| Crystal | Symmetry | Method | Direction-averaged linear expansion coefficient α_L(300 K) computed with the r2SCAN functional [10⁻⁶/K] |
|---|---|---|---|
| TiCrB4 | Immm | ML-r2SCAN, quasi-harmonic to first order | 5.8 |
| LiSn28As7Au22 | C2/m | ML-r2SCAN, quasi-harmonic to first order | 13.9 |